formula  theory  remark  result
tetragonal CdSnP₂ (101)/orthorhombic Sc₂S₃ (001) heterojunction  ML-r2SCAN+rVV10 with HSE06 band edges  -  band offset VBM(CdSnP₂) − VBM(Sc₂S₃) 0.90 eV
amorphous Zr₀.₆Ti₀.₃₂La₀.₀₈O₁.₉₆  ML-r2SCAN with HSE06's shift  a learned potential made the glass; this method failed a lab check  predicted optical band gap (Tauc) 4.40 eV